CrZr15O32 (P1) by ML-DFT (r2SCAN) => ion-clamped dielectric constant 5.18
Ba2Na3Tc2H15 (P-62m) by ML-DFT (r2SCAN) => ion-clamped dielectric constant 3.65
Ca7MgO16Zn8 (Cm, monoclinic) by ML-DFT (r2SCAN) => ion-clamped dielectric constant 3.88
olivine-type Ca2GeS4 by ML-r2SCAN and r2SCAN+rVV10 => ion-clamped dielectric constant 4.31
AlO5SbSr (C2/c, monoclinic) by ML-hybrid DFT (HSE06) => ion-clamped dielectric constant 3.16
SrIn2Te2Se2 (P21/c) by ML-DFT (r2SCAN) => ion-clamped dielectric constant 6.92
N2O2S4 (P-1, triclinic) by ML-r2SCAN0 => ion-clamped dielectric constant 3.15
Nb2O8W (P-3m1, trigonal) by ML-DFT (r2SCAN) => r2SCAN electronic dielectric constant 4.49